ML-DFT (r2SCAN) predicts that orthorhombic lithium triniobate (space group Cmcm) (remark: without LO-TO splitting) has a highest optical phonon frequency at Γ of 953 1/cm.
ML-hybrid DFT (HSE06) gives the (210) surface of Ba2La2Se5 (space group Pnma) (from the bulk band edges) a VBM depth below vacuum of 5.06 eV.